Estimates, from a fitted model

Columns: ML-estimated phononic thermal conductivity [W/(m K)]; ML-estimated volume per atom [Å³/atom]
SrAl2Se2S2 | 2.40 24.8
Sb3Pd3Rh | 1.65 18.59
CoRuSb6 | 3.05 23.3
Gd0.95Y1.05Se3 | 1.82 25.6
AgSb3PbO6 | 1.04 17.14
K4Cu9Sn3P24 | 2.54 19.47
Ce0.91Fe4Sb11.82P0.15 | 1.55 22.1
tetragonal LiNiP (P4/nmm) | 5.0 13.01
Ba1.13Dy2.87As3 | 2.91 27.4
CaNiSi | 5.2 19.12
NbPdGa | 9.1 15.78
PtSbTb | 2.83 23.3
Na0.12InCu0.88Te2 | 1.73 29.6
Cs4HgAs2 | 0.402 44.9
Sn2Sb2Te5 | 0.52 32.0
Bi2Te0.15Se2.85 | 0.92 28.6
Cu4Ge7 | 2.73 16.57
orthorhombic SrIn4Pd (Cmcm) | 1.75 24.3
Hf6RhGa2 | 5.6 19.76
In0.94Fe0.06As | 7.9 27.3
IrSbSe | 11.1 19.56
CeRhSb0.97Te0.03 | 2.42 22.7
cubic Ba0.368Sr0.552Fe4Sb12.04 (Im-3) | 1.63 22.9
CuGeTe2 | 4.49 27.2